Estimates, from a fitted model

For each compound: ML-estimated transverse sound velocity [mm/μs]; ML-estimated mean atomic volume [Å³ per atom]
CrBS₃: 3.34, 16.8
Zn₀.₉₄Gd₀.₀₆P₂: 3.32, 20
Pr₈Ta₇S₂₂: 2.51, 21
Ti₂BS: 4.99, 13.1
YTa2In4Co7: 2.69, 15.3